Estimated by a model fitted to DFT

At the ML-predicted r2SCAN+rVV10 level, the tetragonal tin(100)/hexagonal AuSn(0001) interface shows a work of interfacial separation of 1.8 J m-2. At the ML-predicted r2SCAN+rVV10 level, Na(110) on CaWO4(001) (scheelite structure) (remark: this method failed a lab check: a work of adhesion's change between two substrates) shows a work of separation (WoS) of 0.5 J m-2. At the ML-predicted r2SCAN+rVV10 level, the cubic titanium nitride (100)/hexagonal PtSb(101̄1) interface shows a work of interfacial separation of 1.9 J m-2. At the ML-predicted r2SCAN+rVV10 level, Pm-3n Nb3Au(100) on Cmcm CaAg(001) shows a work of interfacial separation of 2.3 J m-2. At the ML-predicted r2SCAN+rVV10 level, the orthorhombic barium titanate (010)/trigonal CaCd₂As₂(0001) interface shows a work of interfacial separation of 0.6 J m-2. According to ML-predicted r2SCAN+rVV10, Pbcm PbO(100) on C2/m Al2O3(100) has a work of interfacial separation of 0.4 J m-2. At the ML-predicted r2SCAN+rVV10 level, antimony(0001) on top of Ga-terminated Ti₂GaC(0001) (remark: this method has passed no lab check, and failed one on pairs that react) shows a work of separation (WoS) of 0.8 J m-2. According to ML-predicted r2SCAN+rVV10, nickel(001) on top of α-silicon nitride-type silicon nitride (101̄0) (remark: this method failed its lab check) has a work of separation (WoS) of 2.7 J m-2.